Machine-learning estimates for known or invented materials (not calculations).

ML-DFT (r2SCAN) run on amorphous Hf83Al11Ba6 oxide (remark: a learned potential made the glass) finished: static dielectric constant = 17.3
ML-DFT (r2SCAN) run on Fe3SiAg6Sn2S12 (Pmn21, #31) finished: mean electron effective mass = 0.95 m_e